{"formula": "GaAsSb (Sb fraction 0.125)/GeSn (Sn fraction 0.125) interface, (110) orientation, at the in-plane lattice constant of Ge", "xc": "ML-HSE06 + spin-orbit coupling", "remark": "this method failed a lab check", "hole barrier from the first layer into the second [eV]": -0.63}
{"formula": "In0.375Ga0.625As0.5Sb0.5/AlAsSb (Sb fraction 0.625) interface, (110) orientation, at the in-plane lattice constant of In0.4375Al0.5625As", "xc": "ML-HSE06 + spin-orbit coupling", "remark": "this method failed a lab check", "electron barrier from the first layer into the second [eV]": 0.31}
{"formula": "RbAgPdC3 (rubidium silver palladium carbide)", "sg": "P2/c", "case": "(010) face", "xc": "ML-r2SCAN+rVV10", "ionization potential [eV]": 3.55}
{"formula": "InAlAs (In fraction 0.1875)/GaAsP (P fraction 0.0625) interface, (001) orientation, at the in-plane lattice constant of In0.375Ga0.625P", "xc": "ML-HSE06 + spin-orbit coupling", "remark": "this method failed a lab check", "electron barrier from the first layer into the second [eV]": 0.00}